Surrogate-model predictions

The first-neighbour pair formed by substitutional Te on the O site and a single K interstitial in monoclinic HfO2 [P21/c] was studied in ML-HSE06, where its stabilization energy of the pair in Te_O(0) + K_i(+1) → Te_O–K_i(+1) equals 0.29 eV.
Within ML-estimated HSE06, the Li-on-Al substitution as a nearest neighbour of a single Hf atom replacing Al in α-Al2O3 is found to have a defect-pair binding energy for Hf_Al(+1) + Li_Al(-2) → Hf_Al–Li_Al(-1) of 1.34 eV.